ML-r2SCAN with HSE06 band edges gives an YTe/Si(001) Schottky contact, with Sn segregation (remark: this method failed a lab check) a ΦBn of 0.32 eV.
ML-DFT (r2SCAN) gives Ag₂AlYO₄ (Pc) a heat of formation of -2.25 eV/atom.
ML-r2SCAN with hybrid band edges predicts that the P₂Si₂O₉/Si heterojunction (remark: a learned potential made the glass; this method failed a lab check) has an electron tunneling barrier of 3.51 eV.
ML-DFT (r2SCAN) gives a La₂Ti₂O₇(101) slab (P1̄) a surface formation energy of 0.84 J m-2.
ML-HSE06 + spin-orbit coupling gives the interface of In₀.₀₆₂₅Al₀.₃₁₂₅Ga₀.₆₂₅Sb with In₀.₅Ga₀.₅As₀.₂₅P₀.₃₁₂₅Sb₀.₄₃₇₅, coherently strained to (001)-oriented GaAs (remark: this method failed a lab check) an Ec(In₀.₅Ga₀.₅As₀.₂₅P₀.₃₁₂₅Sb₀.₄₃₇₅) - Ec(In₀.₀₆₂₅Al₀.₃₁₂₅Ga₀.₆₂₅Sb) of -0.14 eV.
ML-DFT (r2SCAN) gives a TaS₂/Si(111) Schottky contact, with P segregation an interfacial energy of 0.22 J m-2.
ML-r2SCAN, quasi-harmonic to first order predicts that Gd₂SO₆ (P2/c) has a mean linear thermal expansion coefficient at 300 K from r2SCAN of 8.9 ppm/°C.
ML-r2SCAN+rVV10 gives ZrW₂(110)/PtIn₂(111) (remark: this method failed a lab check) an ideal work of separation of 3.21 J m-2.
ML-r2SCAN with HSE06 band edges predicts that a TiRu/GaAs(001) Schottky contact (remark: this method failed a lab check) has a ΦBn of 0.56 eV.
ML-r2SCAN+rVV10 predicts that amorphous Ta₀.₆₇Al₀.₁₇Te₀.₁₆O₂.₂₅ (remark: a learned potential made the glass) has a modulus of elasticity of 84 GPa.
an ML model of the study of adsorption in HSE06+D4 (starting from r2SCAN's structures) predicts that the (100) surface of CuNiV4O12 (C2) has a H₂O adsorption energy (HSE06+D4) of -0.95 eV.
ML-DD-RSH-CAM with spin-orbit coupling predicts that Sr3Sc2O5Cl2 (I4/mmm) has a predicted E_gap of 7.15 eV.
ML-DFT (r2SCAN) gives ZrTaCo2 (Amm2) a rigidity modulus of 51 GPa.
ML-DD-RSH-CAM with spin-orbit coupling predicts that Zr₃Au₄Sn₄ (I4̄2m) has a predicted E_gap of 0.48 eV.
ML-DFT (r2SCAN) predicts that BaLaSnAu₃ (Imm2) has a bulk modulus B of 61 GPa.
ML-DFT (r2SCAN) gives Ca₂MnAl₃ (C2) a Drude plasma energy ħΩ_p of 2.49 eV.